These calculated values have been blurred a little, so none is exact.

If approximate r2SCAN+rVV10 with HSE06 band edges is used for a MoSeTe/In2Se3-oct van der Waals heterostructure (remark: unreliable, as it has next to no gap; this method failed a lab check: barrier for holes), the resulting hole barrier from the lower sheet into the upper is about -0.85 eV.
The approximate r2SCAN+rVV10 with HSE06 band edges result for the hole barrier from the lower sheet into the upper of a PbI2/MgAl2Se4 van der Waals heterostructure (remark: this method failed a lab check: barrier for holes) is about 1.34 eV.
For a PtTeSe/PtSeTe van der Waals heterostructure (remark: this method failed a lab check: barrier for holes), the approximate r2SCAN+rVV10 with HSE06 band edges hole barrier from the lower sheet into the upper is about 0.89 eV.
Approximate r2SCAN+rVV10 with HSE06 band edges | MoSeTe on ZrS2 (remark: unreliable, as it has next to no gap; this method failed a lab check: barrier for holes) | hole barrier from the lower sheet into the upper | -1.67 eV
The approximate r2SCAN+rVV10 with HSE06 band edges functional places the hole barrier from the lower sheet into the upper for a Sb2Te2Se/HfSe2 van der Waals heterostructure (remark: this method failed a lab check: barrier for holes) at about -0.74 eV.
We consider a PtSe2/ZrNI van der Waals heterostructure (remark: this method failed a lab check: barrier for holes), for which the approximate r2SCAN+rVV10 with HSE06 band edges hole barrier from the lower sheet into the upper is about -0.03 eV.
Based on approximate r2SCAN+rVV10 with HSE06 band edges, the hole barrier from the lower sheet into the upper for a BiOCl/GaSe van der Waals heterostructure (remark: this method failed a lab check: barrier for holes) is estimated at 1.92 eV.
Checked the approximate r2SCAN+rVV10 with HSE06 band edges hole barrier from the lower sheet into the upper for BiOCl on PtSeTe (remark: this method failed a lab check: barrier for holes) and got 3.5 eV.
Estimated hole barrier from the lower sheet into the upper for a PdS2/PtSeTe van der Waals heterostructure (remark: this method failed a lab check: barrier for holes) (approximate r2SCAN+rVV10 with HSE06 band edges): about 1.0 eV.
At the approximate r2SCAN+rVV10 with HSE06 band edges level, the hole barrier from the lower sheet into the upper for a BiOI/In2Se3-oct van der Waals heterostructure (remark: this method failed a lab check: barrier for holes) is about -0.01 eV.
